Estimated by a model fitted to DFT

{"formula": "corundum (Al2O3)", "case": "substitutional Li impurity at the Al site paired with a substitutional Si impurity at the Al site", "xc": "ML-predicted HSE06", "binding energy (positive if they attract) (Li_Al(-2) + Si_Al(-1) → Li_Al–Si_Al(-3)) [eV]": -0.32}
{"formula": "AsGa", "case": "substitutional C impurity at the As site paired with a substitutional Nb impurity at the Ga site", "xc": "estimated HSE06", "remark": "shallow levels aren't counted", "transition level below conduction band (0/-1) [eV]": 0.33}